Machine-learning estimates, not calculations

crystal	system	method	remark	location of ε(-5/-7) above the valence band edge [eV]
m-HfO2	K_Hf-V_Hf complex	ML-estimated HSE06	shallow levels aren't counted	3.08